These calculated values have been blurred a little, so none is exact.

The approximate r2SCAN with HSE06 band edges number for the Schottky barrier to the valence band of Pt2Si on GaN(0001) (remark: this method failed its lab check) is about 1.83 eV.
For the segregation free energy at grain boundaries (ΔF_seg) of molybdenum in copper at 750 K, approximate r²SCAN yields -0.35 eV.
If approximate HSE is used for the vacancy–aluminum complex (V_O–Al_Hf) in monoclinic HfO₂ (P2₁/c), the resulting complex binding energy (positive if bound) for neutral defects is about 3.43 eV.
Within the approximate HSE approximation, the complex binding energy (positive if bound) for neutral defects for the vacancy–tungsten complex (V_Mo–W_Mo) in 2H-MoS₂ takes the value 0.0 eV.
With the approximate r²SCAN functional, the solute-vacancy binding energy (positive when binding is favorable) for Mg migration by the vacancy mechanism in Ta (Im-3m, bcc, on Ta's site, paired with a vacancy of Ta) works out to 0.2 eV.
Entry for R-3m GeSb2Te4(0001) on Cmcm NaAlF4(010): approximate r2SCAN+rVV10 with HSE06 band edges Ec(GeSb₂Te₄) - Ec(NaAlF₄) = about -3.39 eV.
For Fm-3m LiI(100) on P213 RuSi(100), the approximate r2SCAN+rVV10 with HSE06 band edges Ev(LiI) - Ev(RuSi) is about -2.04 eV.
Next is the scandium–carbon complex (Sc_Al–C_N) in 2H-AlN, where approximate HSE puts the complex binding energy (positive if bound) for neutral defects at about 0.96 eV.
The approximate r²SCAN value of the (2+/0) defect level above the top of the valence band for the silicon–oxygen complex (Si_Al–O_N) in wurtzite AlN (P6₃mc) is 3.11 eV.
The predicted E_rel (Ga site, GaAs atomic layer 2, main interface site = 0) for indium substituted for aluminum or gallium at the interface between Al₀.₅Ga₀.₅As and the GaAs(001) substrate (1.56×10¹⁴ atoms/cm²), using approximate r²SCAN, is about 0.0 eV.
For the vacancy–silver complex (V_O–Ag_Zn) in B4 ZnO, the metastable (+/0) defect level above the top of the valence band at the approximate r²SCAN level of theory is 0.21 eV.
In the approximate HSE description of Li on Ga's site next to Si on Ga's site in wurtzite GaN (P63mc), the complex binding energy (positive if bound) for Fermi energy at mid-gap is 1.72 eV.
In the case of Te replacing Ge or Si at the interface between Si₀.₅Ge₀.₅ and the Si(001) substrate (1.69×10¹⁴ atoms/cm²) (remark: the alloy is an ordered stand-in), the energy change on moving the impurity from the main interface site to a substitutional site in the second atomic layer of Si from approximate HSE is 0.01 eV.
The approximate HSE06 with spin–orbit coupling value of the change in n-type Schottky barrier height for Se for Si in the film (site 14, with 5 Ti and 2 Si as neighbours) at a contact of amorphous Ti0.50Si0.50 on Si, wide sample 6 is -0.04 eV.
Next is the cubic TiPtGe(100)/cubic NaBr(100) interface, where approximate r2SCAN+rVV10 with HSE06 band edges puts the Ev(TiPtGe) - Ev(NaBr) at 4.41 eV.
Entry for the lithium–lithium complex (Li_Ga–Li_Ga) in monoclinic Ga₂O₃: approximate PBE0 (-/3-) defect level above the top of the valence band = 2.3 eV.
